Surrogate-model predictions for real and hypothetical materials

With ML-DFT (r2SCAN), we obtain for Se-Te-In glass (27 at.% Te and 9 at.% In, balance Se) (remark: a learned potential made the glass) a total dielectric constant (electronic + ionic) of 20.